Formula  Symmetry  Case  Theory  Remark  Result
magnesium  I4/mmm  dilute Cu solute  ML-r²SCAN  -  solution energy relative to the elemental solute 0.32 eV
InAs/In0.125Ga0.875Sb on InAs(110)  -  -  ML-HSE06 + spin-orbit coupling  this method failed a lab check  hole barrier from InAs into In0.125Ga0.875Sb -0.70 eV
amorphous aluminum-gallium-selenium (21 at.% Al, 10 at.% Ga and 69 at.% Se)  -  -  ML-r2SCAN+rVV10  a learned potential made the glass  Young's modulus of elasticity 25.8 GPa
Heusler TbAu2In  -  -  ML-r²SCAN  -  plasma frequency 6.39 eV